Surrogate-model predictions

{"formula": "monoclinic HfO2", "case": "missing O atom beside Re substituting for Hf", "xc": "estimated HSE06", "remark": "shallow levels aren't counted", "ε(+5/+4) above the valence band maximum [eV]": 1.31}
{"formula": "beta-Ga2O3", "case": "Ti-on-Ga substitution with the Ti_Ga substitutional defect as its nearest neighbour", "xc": "estimated HSE06", "remark": "shallow levels aren't counted", "ε(+2/+1) above the valence band maximum [eV]": 3.11}
{"formula": "quartz (SiO2)", "sg": "P3221", "case": "As on Si's site next to Ga on O's site", "xc": "ML-estimated HSE06", "remark": "shallow levels aren't counted", "E(0/-1) − E_VBM [eV]": 5.94}